Surrogate-model predictions

Ibam Ti6Ge5(010) on P63/mmc TlInS2(10-10); ML-estimated r2SCAN+rVV10 (remark: this method failed a lab check: work of separation); work of separation (WoS) 1.2 J/m^2
P4/nmm ZrS(001) on I-42m Cu2HgGeS4(001); ML-estimated r2SCAN+rVV10 (remark: this method failed a lab check: work of separation); work of separation (WoS) 0.5 J/m^2
Cmcm vanadium monoboride (111) grown on P4/mmm Ba₂Nb₅O₉(001); ML-estimated r2SCAN+rVV10; work of separation (WoS) 2.1 J/m^2
Fm-3m Co2FeAl(110) on Pm-3n Mo3Ga(110); ML-estimated r2SCAN+rVV10; work of separation (WoS) 4.7 J/m^2
Fm3̄m nickel disilicide (110) grown on P3̄m1 GST(0001); ML-estimated r2SCAN+rVV10 (remark: this method failed a lab check: work of separation); work of separation (WoS) 0.5 J/m^2
P6/mmm niobium diboride (101̄1) grown on Fm3̄m barium fluoride (111); ML-estimated r2SCAN+rVV10 (remark: this method failed a lab check: work of separation); work of separation (WoS) 0.6 J/m^2
Pm-3m YAg(111) on P63/mmc Ti3AlC2(0001); ML-estimated r2SCAN+rVV10; work of separation (WoS) 3 J/m^2
Pm3̄m ErMg(100) grown on Pnma lanthanum ferrite (100); ML-estimated r2SCAN+rVV10 (remark: this method failed a lab check: work of separation); work of separation (WoS) 2.9 J/m^2
CoAl(110) on Hf-ended SrHfO3(010) (orthorhombic perovskite structure); ML-estimated r2SCAN+rVV10 (remark: this method failed a lab check: a work of adhesion's change between two substrates); interfacial cleavage energy 1.3 J/m^2
I4̄3d Sc₄C₃(110) grown on P6₃/mmc molybdenum ditelluride (0001); ML-estimated r2SCAN+rVV10; work of separation (WoS) 1.4 J/m^2
C2/c bismuth vanadate (110) grown on Fm3̄m potassium bromide (100); ML-estimated r2SCAN+rVV10; work of separation (WoS) 0.4 J/m^2
Pm3̄m LiTl(111) grown on Fm3̄m cesium hexachloroplumbate(IV) (111); ML-estimated r2SCAN+rVV10 (remark: this method failed a lab check: work of separation); work of separation (WoS) 2 J/m^2
P6₃/mmc cadmium(0001) grown on F4̄3m zinc selenide (111)A; ML-estimated r2SCAN+rVV10 (remark: this method failed a lab check: work of separation); work of separation (WoS) 0.6 J/m^2
Pnma SrNbO3(010) on Pm-3m BaZrO3(110); ML-estimated r2SCAN+rVV10 (remark: this method failed a lab check: work of separation); work of separation (WoS) 1.7 J/m^2
P6/mmm CoSn(202̄1) grown on Pm3̄m TmTl(110); ML-estimated r2SCAN+rVV10; work of separation (WoS) 2.2 J/m^2
Pm3̄m lanthanum hexaboride (111) grown on Im3̄m iron(111); ML-estimated r2SCAN+rVV10; work of separation (WoS) 2.6 J/m^2
Pbam Bi₂Al₄O₉(010) grown on P4mm barium titanate (110); ML-estimated r2SCAN+rVV10; work of separation (WoS) 0.6 J/m^2
Pm3̄m MgAu(110) grown on P4/mcc niobium tetratelluride (100); ML-estimated r2SCAN+rVV10; work of separation (WoS) 0.9 J/m^2
P6̄2m tantalum nitride (101̄1) grown on Fm3̄m zirconia(110); ML-estimated r2SCAN+rVV10 (remark: this method failed a lab check: work of separation); work of separation (WoS) 2.2 J/m^2
P3̄m1 titanium ditelluride (0001) grown on Pm3̄m lanthanum hexaboride (111); ML-estimated r2SCAN+rVV10; work of separation (WoS) 0.6 J/m^2
Fm3̄m Co₂FeAl(110) grown on Fm3̄m potassium hexachloroplatinate (110); ML-estimated r2SCAN+rVV10 (remark: this method failed a lab check: work of separation); work of separation (WoS) 1.1 J/m^2
Pm-3m YZn(110) on I4/mcm Ba3SiO5(001); ML-estimated r2SCAN+rVV10 (remark: this method failed a lab check: work of separation); work of separation (WoS) 1.2 J/m^2
Fm3̄m vanadium nitride (100) grown on P6₃/mmc copper scandium oxide (112̄0); ML-estimated r2SCAN+rVV10 (remark: this method failed a lab check: work of separation); work of separation (WoS) 1.3 J/m^2
P6/mmm NbB2(0001) on P63/mmc PtSn(10-10); ML-estimated r2SCAN+rVV10; work of separation (WoS) 3.2 J/m^2